Machine-learning estimates, not calculations

formula	theory	work of separation [J/m²]
hexagonal Zr₅Ge₃(0001) covered by cubic Au(111)	surrogate r2SCAN+rVV10	3.6